Machine-learning estimates, not calculations

{"compound": "monoclinic HfO2", "system": "substitutional cadmium on the hafnium sublattice next to interstitial nitrogen", "method": "ML-estimated HSE06", "remark": "shallow levels aren't counted", "+3/+1 level below the conduction band minimum [eV]": 5.2}
{"compound": "α-quartz SiO2", "system": "substitutional C on the O site and the V_Si defect side by side", "method": "ML-HSE06", "binding energy (positive if they attract) (C_O(0) + v_Si(-2) → C_O–v_Si(-2)) [eV]": 5.29}
{"compound": "rock-salt MgO", "system": "Y on the Mg sublattice paired with the V_Mg defect at nearest-neighbour distance", "method": "surrogate HSE06", "binding energy for Y_Mg(+1) + v_Mg(-2) → Y_Mg–v_Mg(-1) [eV]": 1.12}
{"compound": "β-Si3N4", "system": "Ag on Si's site next to Si on N's site", "method": "estimated HSE06", "remark": "shallow levels aren't counted", "ε(+1/0) − E_V [eV]": 1.66}